Machine-learning estimates, not calculations

estimated HSE06 predicts that Ga on La's site next to I on O's site in hexagonal La2O3 has a reaction energy gain for Ga_La(+1) + I_O(+5) + h⁺ → Ga_La–I_O(+7) of 1.48 eV.
surrogate HSE06 gives the P_Ga-V_Ga pair in zinc-blende GaAs (F-43m) a stabilization energy of the pair in P_Ga(+2) + v_Ga(-1) → P_Ga–v_Ga(+1) of 0.99 eV.
ML-HSE06 gives interstitial scandium diffusion in SiC (F-43m) (3C, charge +1) a migration enthalpy of 2.07 eV.
ML-HSE06 predicts that a single As atom replacing O adjacent to the Cu_i defect in α-Al2O3 (remark: shallow levels aren't counted) has a +2/+1 thermodynamic level below the CBM of 5.35 eV.
estimated r2SCAN predicts that Zn(Zr) diffusing via V(Zr) in the -6 charge state in tetragonal ZrO2 has a migration energy of 2.53 eV.
surrogate HSE06 predicts that an I_O substitution next to tungsten on the hafnium site in ferroelectric orthorhombic HfO2 (remark: shallow levels aren't counted) has a +1/0 level relative to the VBM of 4.35 eV.
ML-predicted HSE06 predicts that a complex of a vacancy left by a missing In atom and a single Cu interstitial at nearest-neighbour separation in CuAu-type InGaAs2 (an ordered alloy) has an association energy for v_In(-2) + Cu_i(+1) → v_In–Cu_i(-1) of 1.3 eV.
estimated HSE06 gives Cu on Si's site next to Nb on Si's site in low quartz (SiO2) a charge-neutral pair binding energy of 4.73 eV.
ML-HSE06 gives C on Si's site next to P on Si's site in diamond cubic Si (Fd-3m) (remark: shallow levels aren't counted) a thermodynamic charge transition level (0/-1) from the valence band of 0.89 eV.
estimated HSE06 gives As on N's site next to Sn on Al's site in wurtzite AlN (remark: shallow levels aren't counted) a position of the +3/+2 level above the VBM of 0.14 eV.
ML-HSE06 predicts that a nearest-neighbor pair of a Si_B substitution and Ba on the B site in zinc-blende BAs has a pair binding energy for a Fermi level at mid-gap of 0.37 eV.
surrogate HSE06 gives one Ti atom in place of a host Ge atom adjacent to N at a site normally held by O in alpha-quartz GeO2 (P3121) a defect-pair binding energy for N_O(+2) + Ti_Ge(0) → N_O–Ti_Ge(+2) of 0.36 eV.
ML-estimated r2SCAN predicts that Pt_int carrying total charge +2 in litharge-type SnO has an activation energy for migration of 0.98 eV.
ML-HSE06 gives substitutional Y on the Ga site directly beside one Sr atom in place of a host Ga atom in wurtzite GaN (P63mc) a neutral complex dissociation energy of 0.01 eV.
ML-r2SCAN gives Ar on interstitial sites in the 0 charge state in HfSiO4 (I41/amd) (zircon-type) a rate-limiting migration barrier of 0.17 eV.
estimated HSE06 predicts that a vacant O site beside Se replacing an O atom in β-Ga2O3 (remark: shallow levels aren't counted) has an energy of the +4/+2 transition below the conduction band bottom of 3.32 eV.